Machine-learned estimates follow: all values approximate what the named method would give, and none is a calculation or measurement. Some random noise has been added.

The relaxed separation work obtained with estimated r2SCAN+rVV10 for Pt(111) on ZrO2(001) (tetragonal zirconia structure) with 7.7 atoms/nm² of Si trapped beneath the film (remark: this method failed a lab check: a work of adhesion's change between two substrates) is about 1.4 J/m².
In the estimated r2SCAN description of TiN(001)/MoB(112) (α-MoB structure) with 1.0e15 F atoms per square centimetre between film and substrate (remark: not checked against measurements), the relaxed film-substrate work of separation is 0.4 J/m2.
The estimated r2SCAN+rVV10 prediction for the impurity-modified work of separation of a layer of Ag(111) on a substrate of Ta-ended ε-TaN-type TaN(0001) with 8.6 B atoms per square nanometre sandwiched between them (remark: this method has passed no lab check, and failed one on pairs that react) is 2.5 J/m2.
For a film of In(101) on zircon-type ScPO4(100) with H at a coverage of 1/4 ML at the interface (remark: this method failed a lab check: a work of adhesion's change between two substrates), the estimated r2SCAN+rVV10 relaxed separation energy per unit area is 0.5 J/m².
System: the In(101)-on-caesium chloride-type RuSi(110) interface carrying 1.1e15 O atoms per square centimetre (remark: this method has passed no lab check, and failed one on pairs that react); functional: estimated r2SCAN+rVV10; relaxed work of separation (impurity left on the energetically preferred surface): 1.14 J/m².
With the estimated r2SCAN+rVV10 functional, the relaxed film-substrate work of separation for the Sb(0001)/ζ-Fe2N-type W2C(111) stack with Ti at a coverage of 1.60 ML between the layers (remark: this method has passed no lab check, and failed one on pairs that react) works out to about 3.2 J/m².
